Task: estimate the ML-r²SCAN result for Zn₅ScLa₄ (P-6m2, No. 187).
Answer: permittivity at 633 nm (ε2) 23.4

Task: estimate the ML-r²SCAN result for SnNi₄As₃ (Cmcm, No. 63).
Answer: permittivity at 633 nm (ε2) 15.3

Task: estimate the ML-r²SCAN result for Ru₅Ga₂As (Pbam, No. 55).
Answer: permittivity at 633 nm (ε2) 27.8

Task: estimate the ML-r²SCAN result for AgNb4S8 (P63/mmc).
Answer: permittivity at 633 nm (ε2) 1.8

Task: estimate the ML-r²SCAN result for MnNi9Ge2 (P4/mmm).
Answer: permittivity at 633 nm (ε2) 27.9

Q: What does ML-r²SCAN give for Cu₇Pt₁₂Pd₁₂Ir (P4/mmm, No. 123)?
A: The permittivity at 633 nm (ε2) is 19.8.

Q: What does ML-r²SCAN give for Bi₂La₂O₇ (Fd-3m, No. 227)?
A: The permittivity at 633 nm (ε2) is 0.8.

Q: What does ML-r²SCAN give for CuGe₅Zn₂ (Amm2, No. 38)?
A: The permittivity at 633 nm (ε2) is 20.3.

Q: What does ML-r²SCAN give for SrAg2AlGe (Imm2)?
A: The permittivity at 633 nm (ε2) is 16.9.

Task: estimate the ML-r²SCAN result for GaCaF₆ (R-3m, No. 166).
Answer: permittivity at 633 nm (ε2) 0.2

Task: estimate the ML-r²SCAN result for CeThZn11Ni11 (P4/mmm).
Answer: permittivity at 633 nm (ε2) 20.1

Q: What does ML-r²SCAN give for Pd₈Fe₃ (Cmmm, No. 65)?
A: The permittivity at 633 nm (ε2) is 27.4.

Q: What does ML-r²SCAN give for SnAu₂Ba₂ (P4/mbm, No. 127)?
A: The permittivity at 633 nm (ε2) is 11.6.

Task: estimate the ML-r²SCAN result for La2ScSe3 (P-3m1).
Answer: permittivity at 633 nm (ε2) 3.2

Task: estimate the ML-r²SCAN result for Cu₄Ga₂V₅CaP₁₁ (Cm, No. 8).
Answer: permittivity at 633 nm (ε2) 18.0

Task: estimate the ML-r²SCAN result for SnFeEr (Pnma, No. 62).
Answer: permittivity at 633 nm (ε2) 15.8

Task: estimate the ML-r²SCAN result for Au₃Pb₂Ga₆Ba₃K (I-4m2, No. 119).
Answer: permittivity at 633 nm (ε2) 18.6

Q: What does ML-r²SCAN+rVV10 give for La₆BrSe₃S₂ (C2/m, No. 12)?
A: The permittivity at 633 nm (ε2) is 2.3.

Task: estimate the ML-r²SCAN result for Mn₄Zr₂Nd (Pnma, No. 62).
Answer: permittivity at 633 nm (ε2) 20.7

Q: What does ML-r²SCAN+rVV10 give for Rh₁₄CsTe₂ (P4/mmm, No. 123)?
A: The permittivity at 633 nm (ε2) is 25.6.

Task: estimate the ML-r²SCAN result for Nb₇Ni₃O₂₀ (Cm, No. 8).
Answer: permittivity at 633 nm (ε2) 1.4

Task: estimate the ML-r²SCAN result for Sc₄In₂Ba (Cmmm, No. 65).
Answer: permittivity at 633 nm (ε2) 15.8

Q: What does ML-r²SCAN give for Ba2Rh3GaGe4 (P-4m2)?
A: The permittivity at 633 nm (ε2) is 12.3.

Task: estimate the ML-r²SCAN result for antiperovskite SnSc₃C.
Answer: permittivity at 633 nm (ε2) 18.0